Surrogate-model predictions

Task: estimate the ML-predicted r2SCAN+rVV10 result for cubic MgPd(110) with a cubic thorium monophosphide (100) overlayer.
Answer: work of interfacial separation 1.72 J/m^2

Task: estimate the ML-predicted r2SCAN+rVV10 result for cubic YPt$_{2}$(111) with a cubic ZrW$_{2}$(111) overlayer.
Answer: work of interfacial separation 5.23 J/m^2

Task: estimate the ML-predicted r2SCAN+rVV10 result for cubic LaMg(111) with a hexagonal palladium silicide (11$\bar{2}$1) overlayer.
Answer: work of interfacial separation 2.56 J/m^2

Task: estimate the ML-predicted r2SCAN+rVV10 result for hexagonal aluminum nitride (10$\bar{1}$0) with an orthorhombic Cu$_{2}$CdSiS$_{4}$(010) overlayer.
Answer: work of interfacial separation 0.79 J/m^2

Task: estimate the ML-predicted r2SCAN+rVV10 result for orthorhombic iridium monosilicide (101) with a monoclinic Ni$_{3}$Sn$_{4}$(100) overlayer.
Answer: work of interfacial separation 2.88 J/m^2

Task: estimate the ML-predicted r2SCAN+rVV10 result for hexagonal barium aluminate (10$\bar{1}$0) with a trigonal titanium diselenide (0001) overlayer (remark: this method failed a lab check: work of separation).
Answer: work of interfacial separation 0.43 J/m^2

Q: What does ML-predicted r2SCAN+rVV10 give for cubic ZrRu(100) with a rhombohedral PtCoO$_{2}$(11$\bar{2}$0) overlayer?
A: The work of interfacial separation is 4.73 J/m^2.

Q: What does ML-predicted r2SCAN+rVV10 give for magnesium(0001)/N-ended ε-Fe2N-structured ditantalum nitride ($\bar{1}$2$\bar{1}$1) (remark: this method has passed no lab check, and failed one on pairs that react)?
A: The work of separation (WoS) is 2.45 J/m^2.

Q: What does ML-predicted r2SCAN+rVV10 give for orthorhombic sodium magnesium fluoride (001) with a monoclinic Ta$_{6}$S(10$\bar{1}$) overlayer (remark: this method failed a lab check: work of separation)?
A: The work of interfacial separation is 0.98 J/m^2.

Task: estimate the ML-predicted r2SCAN+rVV10 result for Na(110) on BeAl2O4(101) (olivine structure) (remark: this method failed a lab check: a work of adhesion's change between two substrates).
Answer: work of separation (WoS) 0.92 J/m^2

Task: estimate the ML-predicted r2SCAN+rVV10 result for P63/mmc Co(10-10) on I4/mmm Ca4Sb2O(001) (remark: this method failed a lab check: work of separation).
Answer: work of interfacial separation 1.49 J/m^2

Task: estimate the ML-predicted r2SCAN+rVV10 result for tetragonal molybdenum dioxide (101) with a tetragonal tetrapalladium sulfide (110) overlayer.
Answer: work of interfacial separation 2.14 J/m^2

Q: What does ML-predicted r2SCAN+rVV10 give for cerium(111)/ζ-Fe2N-structured divanadium carbide (111) (remark: this method has passed no lab check, and failed one on pairs that react)?
A: The work of separation (WoS) is 3.27 J/m^2.

Q: What does ML-predicted r2SCAN+rVV10 give for tetragonal NbRu(101) with a hexagonal cadmium(0001) overlayer?
A: The work of interfacial separation is 2.4 J/m^2.

Task: estimate the ML-predicted r2SCAN+rVV10 result for hexagonal trititanium aluminide (0001) with an orthorhombic Cr$_{3}$C(010) overlayer.
Answer: work of interfacial separation 5.36 J/m^2

Task: estimate the ML-predicted r2SCAN+rVV10 result for tetragonal zinc cyanamide (110) with a hexagonal Nb$_{2}$AlC(0001) overlayer (remark: this method failed a lab check: work of separation).
Answer: work of interfacial separation 1.92 J/m^2

Task: estimate the ML-predicted r2SCAN+rVV10 result for P63/mmc Nb4AlC3(0001) on Fd-3m NdMg2(111).
Answer: work of interfacial separation 2.92 J/m^2

Task: estimate the ML-predicted r2SCAN+rVV10 result for copper(111)/berlinite-structured gallium phosphate (01$\bar{1}$2) (remark: this method failed a lab check: a work of adhesion's change between two substrates).
Answer: work of separation (WoS) 0.88 J/m^2

Q: What does ML-predicted r2SCAN+rVV10 give for cubic RuGe(100) with a cubic PrMg(100) overlayer (remark: this method failed a lab check: work of separation)?
A: The work of interfacial separation is 3.25 J/m^2.

Task: estimate the ML-predicted r2SCAN+rVV10 result for P4/nmm InBi(001) on Pnma GeS(001) (remark: this method failed a lab check: work of separation).
Answer: work of interfacial separation 0.3 J/m^2

Task: estimate the ML-predicted r2SCAN+rVV10 result for cubic magnesium oxide (100) with an orthorhombic tantalum monoboride (001) overlayer (remark: this method failed a lab check: work of separation).
Answer: work of interfacial separation 1.61 J/m^2

Task: estimate the ML-predicted r2SCAN+rVV10 result for tetragonal zinc gallium telluride (100) with a rhombohedral copper gallium oxide (01$\bar{1}$2) overlayer.
Answer: work of interfacial separation 0.32 J/m^2

Task: estimate the ML-predicted r2SCAN+rVV10 result for orthorhombic rubidium pentasulfide (001) with a rhombohedral sodium lutetium sulfide (0001) overlayer.
Answer: work of interfacial separation 0.49 J/m^2

Task: estimate the ML-predicted r2SCAN+rVV10 result for Pmmn CuTe(001) on Pm-3m MgAu(100).
Answer: work of interfacial separation 1.21 J/m^2